Machine-learning estimates, not calculations

| compound | space group | system | theory | remark | result |
|---|---|---|---|---|---|
| alpha-Al2O3 | R-3c | Ca on Al's site next to interstitial vanadium (V, which isn't a vacancy) | ML-estimated hybrid DFT (HSE06) | - | E_bind (energy released on pairing) for (Ca_Al-vanadiumᵢ)× from Ca_Al′ + vanadiumᵢ• 0.76 eV |
| wurtzite GaN | - | complex of interstitial beryllium and interstitial hydrogen | ML-estimated HSE06 | - | binding energy for Be_i(+2) + H_i(+1) → Be_i–H_i(+3) -0.73 eV |
| silicon | - | Si atom at an interstitial site beside interstitial H | estimated HSE06 | - | equilibrium binding energy at the valence band's top 1.21 eV |
| 4H-SiC | P63mc | As-on-C substitution adjacent to F substituting for Si | ML-predicted HSE06 | - | energy lowering upon pairing, As_C(+1) + F_Si(-3) → As_C–F_Si(-2) 3.59 eV |
| monoclinic ZrO2 | P21/c | F at an interstitial site directly beside the C interstitial | ML-HSE06 | shallow levels aren't counted | thermodynamic charge transition level (+3/+1) from the valence band 2.96 eV |
| wurtzite AlN | - | S occupying one N site in the first coordination shell of the Br_N substitutional defect | ML-predicted HSE06 | - | binding energy of the pair in charge state +1 0.12 eV |
| HfO2 | - | Y substituting Hf and migrating via a Hf vacancy, q = -5, monoclinic | surrogate r2SCAN | - | activation energy for migration 2.66 eV |